These calculated values have been blurred a little, so none is exact

## HfO2 in Pca21, Sr on Hf's site next to Y on Hf's site
approximate HSE results
pairing energy for Sr_Hf (q = 0) + Y_Hf (q = -1) -> (Sr_Hf–Y_Hf) (q = -1) (positive = bound): 0.36 eV